This document contains no calculations or measurements, only machine-learned estimates of what each named method would give. Some random noise has been added.

Modelling diamond cubic Si containing a single Li interstitial attached to the vacancy-dopant cluster SnV (remark: all defects neutral) with surrogate HSE06 hybrid DFT, one finds that the interstitial-to-cluster binding energy is about 1.06 eV.
For the binding energy of the added interstitial for the Fe_i defect attached to a vacant site bordered by three In in substitutional positions in Si (remark: all defects neutral), the surrogate HSE06 hybrid DFT value is 1.90 eV.
In the case of a complex of substitutional Pt and substitutional Pt in Si, the pairing energy (energy released on pairing) for neutral defects from surrogate HSE06 hybrid DFT is 0.20 eV.
Our surrogate HSE06 hybrid DFT estimate of the E_b for neutral pair from neutral constituents (energy released on pairing) for a complex of an interstitial sodium atom and silicon-site yttrium in zinc-blende Si0.5Ge0.5 (ordered alloy structure) is 2.2 eV.
The interstitial detachment energy (cost of moving the added interstitial far from the cluster, all species neutral) for diamond cubic Si (Fd-3m) containing Ta at an interstitial site attached to a vacancy decorated with four Mg on adjacent substitutional sites, according to surrogate HSE06 hybrid DFT, is 2.74 eV.
Here the binding energy (positive if they attract) (between neutral defects) for Si on Ge's site next to interstitial Cl in diamond-cubic Ge (Fd-3m) is given by surrogate HSE06 hybrid DFT as 0.5 eV.
The interstitial-to-cluster binding energy for the complex formed when the Li interstitial joins a complex of one vacancy and three B on adjoining lattice sites in diamond-cubic Ge (Fd-3m) (remark: all defects neutral), according to surrogate HSE06 hybrid DFT, is 2.07 eV.
